Estimates for ideal, clean interfaces

formula; functional; work per unit area to separate the interface into two free surfaces [J m⁻²]
cubic SnF₃(100) deposited on orthorhombic Ba₂PdF₆(100); ML-predicted r2SCAN+rVV10; 1.06